Estimates for ideal, clean interfaces

Nb(100) grown on LaBO3(101)
functional: ML-r2SCAN+rVV10
remark: this method failed a lab check: work of separation
work of separation: 1.33 J/m^2

Mo3B2(110) grown on HfTe3(001)
functional: ML-r2SCAN+rVV10
work of separation: 1.97 J/m^2

TiRe(111) grown on Al(100)
functional: ML-r2SCAN+rVV10
work of separation: 4.92 J/m^2

P42/nmc Nb4O5(201) on Pm-3n V3Sb(111)
functional: ML-r2SCAN+rVV10
work of separation: 3.06 J/m^2

Pa-3 PdAs2(110) on R-3m TlBiS2(10-14)
functional: ML-r2SCAN+rVV10
remark: this method failed a lab check: work of separation
work of separation: 0.76 J/m^2

HfTe2(0001) grown on ZnF2(110)
functional: ML-r2SCAN+rVV10
remark: this method failed a lab check: work of separation
work of separation: 0.3 J/m^2

PbSe(110) grown on BAs(110)
functional: ML-r2SCAN+rVV10
work of separation: 0.46 J/m^2

Al(001) on TiC(001) (rock salt structure)
functional: ML-r2SCAN+rVV10
remark: this method has passed no lab check, and failed one on pairs that react
work of separation: 1.97 J/m^2

Ru7B3(11-20) grown on NdTe(100)
functional: ML-r2SCAN+rVV10
work of separation: 2.71 J/m^2

ScB2(10-11) grown on NbFeSb(100)
functional: ML-r2SCAN+rVV10
remark: this method failed a lab check: work of separation
work of separation: 2.7 J/m^2

Sb2Te(0001) grown on ε-GaSe(0001)
functional: ML-r2SCAN+rVV10
remark: this method failed a lab check: work of separation
work of separation: 0.21 J/m^2

Pbam Ca2SnO4(010) on P-4m2 InGaP2(100) [zincblende (110)]
functional: ML-r2SCAN+rVV10
work of separation: 1.67 J/m^2

Cr(110) on SrMoO4(001) (scheelite structure)
functional: ML-r2SCAN+rVV10
remark: this method failed a lab check: a work of adhesion's change between two substrates
work of separation: 1.52 J/m^2

P21/m Nb2Se3(10-1) on P-4m2 InGaP2(100) [zincblende (110)]
functional: ML-r2SCAN+rVV10
remark: this method failed a lab check: work of separation
work of separation: 0.41 J/m^2

Ta5B6(010) grown on cubic ZnS(110)
functional: ML-r2SCAN+rVV10
remark: this method failed a lab check: work of separation
work of separation: 1.24 J/m^2

body-centered cubic W(100) grown on InP(100)
functional: ML-r2SCAN+rVV10
remark: this method failed a lab check: work of separation
work of separation: 3.64 J/m^2